ML-r²SCAN predicts that Rb5La4Si4O16F (I-4) has a longitudinal g_max of 7 mV m/N.